Ag2ZnSiSe4 in P-1 was studied in ML-r²SCAN+rVV10 and r²SCAN, where its conduction-band polaron mass equals 0.16 m_0.

Ba2H3Br in P-3m1, #164 was studied in ML-r²SCAN+SOC, where its conduction-band spin-splitting constant α equals 0.000 eV Å.